compound	symmetry	system	functional	result
La$_{4}$YMg$_{3}$	P4/mmm	-	ML-r²SCAN	shear modulus 19 GPa
KNaLa2H12Os2	F-43m	(110) surface	ML-r2SCAN+rVV10	surface energy γ 0.8 J/m²